Machine-learning estimates, not calculations

compound; method; work of separation [J/m²]
full-Heusler Co₂FeSi(111)/orthorhombic Zr₃AlN(001) interface; ML-estimated r²SCAN+rVV10; 4.26
CsCl-type YAg(111)/tetragonal Hf₃Ge₂(100) interface; ML-estimated r²SCAN+rVV10; 2.65